Surrogate-model predictions

At the estimated r2SCAN+rVV10 level, R-3m Sr2NBr(0001) on R-3m RbLuS2(0001) shows an interfacial work of separation of 0.26 J/m².

According to estimated r2SCAN+rVV10, cobalt disilicide (110) (fluorite type) covered by thallium(0001) (remark: this method has passed no lab check, and failed one on pairs that react) has an interfacial work of separation of 1.45 J/m².

At the estimated r2SCAN+rVV10 level, Pm-3m NiAl(110) on P-3m1 TiTe2(0001) shows an interfacial work of separation of 0.77 J/m².

At the estimated r2SCAN+rVV10 level, C2/m CuAl(001) on Im-3m Fe(111) shows an interfacial work of separation of 3.52 J/m².

According to estimated r2SCAN+rVV10, orthorhombic Ag3Sn(100) on a hexagonal SrPd5(0001) substrate has an interfacial work of separation of 3.15 J/m².

According to estimated r2SCAN+rVV10, hexagonal tungsten carbide (10-10) on a cubic rubidium calcium fluoride (110) substrate (remark: this method failed a lab check: work of separation) has an interfacial work of separation of 0.56 J/m².

According to estimated r2SCAN+rVV10, P42/mnm RuO2(100) on I-42d AgInTe2(110) (remark: this method failed a lab check: work of separation) has an interfacial work of separation of 0.89 J/m².

At the estimated r2SCAN+rVV10 level, niobium pentoxide (100) (B-type pentoxide type) covered by scandium(0001) (remark: this method failed a lab check: a work of adhesion's change between two substrates) shows an interfacial work of separation of 5.75 J/m².

At the estimated r2SCAN+rVV10 level, I4/mmm VNi3(101) on I41/amd Sn(100) shows an interfacial work of separation of 3.41 J/m².

At the estimated r2SCAN+rVV10 level, bcc tantalum(110) on a β-KBiS2(11-20) substrate (remark: this method failed a lab check: work of separation) shows an interfacial work of separation of 2.49 J/m².

At the estimated r2SCAN+rVV10 level, P63/mmc Tm(10-10) on P63/mmc Ru(10-10) shows an interfacial work of separation of 4.57 J/m².

According to estimated r2SCAN+rVV10, hexagonal cadmium(10-11) on a fcc aluminum(111) substrate has an interfacial work of separation of 1.39 J/m².

At the estimated r2SCAN+rVV10 level, B2 HoRh(110) on a rhombohedral KLaO2(10-14) substrate (remark: this method failed a lab check: work of separation) shows an interfacial work of separation of 0.94 J/m².

At the estimated r2SCAN+rVV10 level, ceria(111) (fluorite type) covered by nickel(001) (remark: this method failed a lab check: a work of adhesion's change between two substrates) shows an interfacial work of separation of 2.04 J/m².

At the estimated r2SCAN+rVV10 level, I4/mcm Hf2Ge(112) on Cmcm ScSi(010) shows an interfacial work of separation of 2.4 J/m².

At the estimated r2SCAN+rVV10 level, C15 MgCu2(110) on a trigonal silica(10-10) substrate (remark: this method failed a lab check: work of separation) shows an interfacial work of separation of 2.49 J/m².

According to estimated r2SCAN+rVV10, Ta-terminated Ta2AlC(0001) (211 MAX type) covered by CuAu(101) (remark: this method has passed no lab check, and failed one on pairs that react) has an interfacial work of separation of 3.93 J/m².

According to estimated r2SCAN+rVV10, hexagonal praseodymium bromide (10-10) on a rhombohedral bismuth telluride (0001) substrate has an interfacial work of separation of 0.2 J/m².

According to estimated r2SCAN+rVV10, cubic Cu3Au(111) on a tetragonal CoGa3(111) substrate has an interfacial work of separation of 2.28 J/m².

At the estimated r2SCAN+rVV10 level, rhombohedral boron subphosphide (01-12) on a rhombohedral cesium dichloroiodide (01-12) substrate shows an interfacial work of separation of 1.69 J/m².

According to estimated r2SCAN+rVV10, marcasite-type copper diselenide (010) on a C49 zirconium disilicide (021) substrate has an interfacial work of separation of 1.17 J/m².

At the estimated r2SCAN+rVV10 level, hexagonal boron nitride (0001) on a monoclinic lutetium tantalate (010) substrate shows an interfacial work of separation of 0.36 J/m².

At the estimated r2SCAN+rVV10 level, orthorhombic platinum digermanide (010) on a rhombohedral alumina(0001) substrate (remark: this method failed a lab check: work of separation) shows an interfacial work of separation of 0.73 J/m².

According to estimated r2SCAN+rVV10, P-6m2 TaN(10-10) on P-6m2 LiPd(0001) has an interfacial work of separation of 2.71 J/m².